Estimates, from a fitted model

For each compound: ML-estimated direct gap E_g^d [eV]; ML-estimated Debye characteristic temperature [kelvin]; ML-estimated room-temperature thermal conductivity [W/(m K)]; ML-estimated formation enthalpy [eV/atom]
KAs<sub>6</sub>Ru 1.08 224 1.89 -0.30
Co(GeP)3 1.04 467 5.4 -0.25
RbInO2 4.08 358 4.19 -1.8
Si<sub>0.059</sub>Ge<sub>0.926</sub>Al<sub>0.006</sub>Sn<sub>0.009</sub> (Fd-3m, cubic) 0.86 359 11.1 -0.01
aluminum vanadium oxide AlV<sub>3</sub>O<sub>9</sub> (C2/c, monoclinic) 3.34 441 3.67 -2.5
zinc aluminum gallium oxide ZnAl<sub>0.5</sub>Ga<sub>1.5</sub>O<sub>4</sub> 5.43 592 8.2 -2.4
MgCu<sub>2</sub>S<sub>8</sub>As<sub>2</sub> 2.11 271 1.54 -0.39
Si<sub>3</sub>As<sub>3</sub>Pd<sub>0.08</sub>Pt<sub>0.92</sub> 1.28 368 5.8 -0.34
nickel copper sulfide Ni<sub>0.9894</sub>Cu<sub>0.0306</sub>S<sub>2</sub> 1.44 416 6.1 -0.41
Sm2InN3 2.05 396 3.85 -1.2
NaTiSe2 1.09 277 1.45 -1.4
strontium dysprosium copper oxide SrDyCuO<sub>3</sub> 3.74 326 2.56 -2.8
calcium telluride CaTe<sub>3</sub> (P-42<sub>1</sub>m, tetragonal) 0.98 186 1.80 -0.9
NSb 2.01 305 12.1 0.20
magnesium molybdenum lead selenide Mg<sub>6</sub>Mo<sub>2</sub>Pb<sub>3</sub>Se<sub>16</sub> 1.66 186 0.76 -0.8
AlSb<sub>2</sub>Se<sub>2</sub>Br<sub>5</sub> 2.26 135 0.61 -0.77
CrPS<sub>3</sub> 1.81 289 4.28 -0.59
Cd0.7Zn0.3O 2.15 335 6.2 -1.4
nickel gallium indium sulfide NiGa<sub>1.96</sub>In<sub>0.04</sub>S<sub>4</sub> 1.69 277 5.2 -0.8
AlP0.99Bi0.01 (F-43m) 2.94 521 44.4 -0.80
copper gallium tungsten sulfide CuGaW<sub>2</sub>S<sub>8</sub> 1.63 255 3.72 -0.58
zinc thallium telluride Zn<sub>6</sub>TlTe<sub>10</sub> 1.00 184 1.22 -0.39
rubidium scandium selenide RbScSe<sub>2</sub> (R-3m, rhombohedral) 3.06 251 2.06 -1.8
PO<sub>2</sub> 6.65 350 5.0 -2.2
magnesium scandium bismuth selenide MgSc<sub>2</sub>Bi<sub>2</sub>Se<sub>7</sub> 1.30 215 0.75 -1.1
indium palladium chloride In<sub>2</sub>PdCl<sub>8</sub> 2.98 159 1.07 -1.1
Ge<sub>0.31</sub>Sn<sub>0.69</sub>S 1.36 233 0.95 -0.49
RbLu7Se11 2.10 195 1.67 -2.0
Rb<sub>2</sub>AgBiBr<sub>1.83</sub>I<sub>4.17</sub> 2.18 123 0.284 -1.0
ordered Cs<sub>0.5</sub>Rb<sub>0.5</sub>I<sub>2</sub> 2.29 92.6 0.379 -1.1
aluminum carbide AlC<sub>2</sub> (Pnnm, orthorhombic) 2.88 677 33.3 0.21
barium strontium titanium oxide Ba<sub>0.14</sub>Sr<sub>0.86</sub>TiO<sub>3</sub> 3.71 498 5.7 -3.5